Estimates, from a fitted model

# ML-estimated formation enthalpy per atom [eV per atom]
Au2Sb is -0.02
Rb2KGdCl6 is -2.43
Pr2Co2Se2O3 is -2.16
Te3O8 is -1.02
Nd4Hg3O10 is -2.44
InBN2 is -0.43
MnH2 is -0.12
Pnma La5Co4 is -0.12
Eu2W2O7 is -2.80
CaMnN2 is -0.89
ZnGe is 0.01
La3SbF12 is -3.87
GaBSe3 is -0.54
LuI is -1.11
CaGe2MgO6 is -2.60
La7Sn3 is -0.66
Cs9Fe3HgBr17 is -1.59
MgH8SeO8 is -1.26
Rb2TeO4 is -1.64
Cd2As6 is -0.04
Gd4.99Ga3.01O12 is -3.25
Sc2S3O9 is -2.26
NbH5 is 0.05
KNa3CuB3F15 is -2.97
In2N is 0.04
V2CaS6 is -1.13
Ca3Lu4Cd2Ru3Se17 is -1.27
Li6Cd3Sb2P2 is -0.57
Na3Pr3Co2Pt2F24 is -2.88
HfO3 is -2.87
Rb2CaO2 is -2.01
Ni7As6 is -0.33